Surrogate-model predictions

crystal; space group; system; theory; migration barrier [eV]
GaAs; F-43m; Mg migration by the interstitial mechanism, zinc-blende, charge 0; surrogate r2SCAN; 1.2